tetragonal BiMg3Sb5 (P4_32_12, No. 96) by ML-r²SCAN+rVV10 => F_vib(298 K) -48 meV/atom
trigonal HgZnMnF6 (P312, No. 149) by ML-r²SCAN+U => F_vib(298 K) -4 meV/atom
triclinic VHgO3 (P-1, No. 2) by ML-r²SCAN+rVV10 => F_vib(298 K) 24 meV/atom
Ga5BMo3N5O6 (P1) by ML-r2SCAN meta-GGA => F_vib(298 K) 57 meV/atom
PtAu2O5 (Pmma) by ML-r2SCAN meta-GGA => F_vib(298 K) 38 meV/atom
orthorhombic PtTl2O2 (Immm, No. 71) by ML-r²SCAN+rVV10 => F_vib(298 K) -31 meV/atom
monoclinic TaCrS3 (P2_1/m, No. 11) by ML-r2SCAN meta-GGA => F_vib(298 K) 9 meV/atom
Cu2AuF6 (C2/c) by ML-r2SCAN meta-GGA => F_vib(298 K) -1 meV/atom
cubic TiRaO3 (Pm-3m, No. 221) by ML-r2SCAN meta-GGA => F_vib(298 K) 22 meV/atom
Sr2Mg7WSe2S6O4 (I4/m) by ML-r2SCAN meta-GGA => F_vib(298 K) 9 meV/atom
trigonal In2Bi2Se5 (P-3m1, No. 164) by ML-r²SCAN+rVV10 => F_vib(298 K) -62 meV/atom
monoclinic Ca3Si2P4 (C2/c, No. 15) by ML-r²SCAN+rVV10 => F_vib(298 K) 10 meV/atom